Machine-learning estimates, not calculations

RuAl(110)/NiSi₂(111) stack by estimated r2SCAN+rVV10 (remark: this method has passed no lab check, and failed one on pairs that react) => W_sep 3.55 J/m2
B2 TbMg(111)/rhombohedral Y₂C(0001) by estimated r2SCAN+rVV10 => W_sep 1.73 J/m2